ML estimates (not calculations)

With ML-r2SCAN meta-GGA, we obtain for the (301) surface of Cs4GeO4 in P-1 (from the bulk band edges) a valence band maximum below the vacuum level of 2.7 eV.

With ML-HSE06 hybrid DFT, we obtain for cubic FeCsFrCl$_{6}$ in Fm-3m an estimated band gap E$_{g}$ of 0.1 eV.

With ML-r2SCAN meta-GGA, we obtain for a-HfSiO$_{4}$ with a crystalline cadmium metal gate (remark: a learned potential made the glass; this method failed a lab check) an effective work function of the metal on the dielectric of 4.2 eV.

Calculations on P-6m2 TaN(10-10) on P-4m2 InGaP2(100) [zincblende (110)] with ML-r²SCAN+rVV10 with HSE06 band edges (remark: this method failed a lab check) yield a Φ$_{Bn}$ of 0.8 eV.